1. orthorhombic Ag₂O₃(010)/chalcopyrite CuAlTe₂(110): ML-r2SCAN+rVV10 (remark: this method failed a lab check) ideal work of separation 3.69 J m⁻²
2. SrTa₄Ti₂Al₄Ag₂ in P4/mmm, #123: ML-r²SCAN shear modulus 47.1 GPa
3. Hf₄In₄FeCoCu₂Sn₄ in Cm, #8, interchange of one Cu atom and one Co atom, charge: 0: ML-r²SCAN energy required to interchange two atoms on nearby lattice sites 0.05 eV
4. PbSnO₃–Ba₀.₅Sr₀.₅Sn₀.₂₅Ti₀.₇₅O₃ heterointerface on a (001) KTaO₃ substrate: an ML model of a dielectric-dependent hybrid+SOC (remark: this method failed a lab check) CBM of Ba₀.₅Sr₀.₅Sn₀.₂₅Ti₀.₇₅O₃ relative to PbSnO₃ -0.05 eV
5. I4/mcm V5Si3(100) on R-3c LaAlO3(11-20): ML-r2SCAN+rVV10 (remark: this method failed a lab check) ideal work of separation 2.16 J m⁻²
6. non-crystalline 69.1Sc₂O₃·12.7Al₂O₃·18.2HfO₂: ML-r2SCAN with HSE06's shift (remark: a learned potential made the glass; this method failed a lab check) estimated E_Tauc 5.49 eV
7. Cu₂SiS₃ in Cc, #9: ML-r²SCAN ε_inf 7.88
8. non-crystalline Ga₇As₇Se₈₆: an ML model of a learned potential ρ 4.19 g cm⁻³
9. Rb3Y2NpSe6 in C2/m: ML-r²SCAN ε_inf 5.12
10. Hf4NAs in C2/c: ML-r2SCAN+rVV10 plasma frequency ωp 2.67 eV
11. In0.125Ga0.875As0.125Sb0.875/GaAs0.375Sb0.625 on GaSb(001): ML-HSE06+SOC (remark: this method failed a lab check) CBM of GaAs₀.₃₇₅Sb₀.₆₂₅ relative to In₀.₁₂₅Ga₀.₈₇₅As₀.₁₂₅Sb₀.₈₇₅ -0.16 eV
12. GeP₂S₆ in P-1, #2: ML-r2SCAN and r2SCAN+rVV10 ε_inf 6.02
13. SrMg₂InGe in I4mm, #107, (100) face: ML-PBEsol surface formation energy 0.83 J m⁻²
14. CsK₂Ba₃Pa₃O₁₂ in I4mm, #107: ML-r²SCAN bulk elastic modulus 71 GPa
15. Pt₇In₉Ga₂ in P3m1, #156: ML-r²SCAN estimated band gap 0.00 eV
16. fcc Au(111)/orthorhombic BaTiO₃(100): ML-r2SCAN+rVV10 (remark: this method failed a lab check) ideal work of separation 0.84 J m⁻²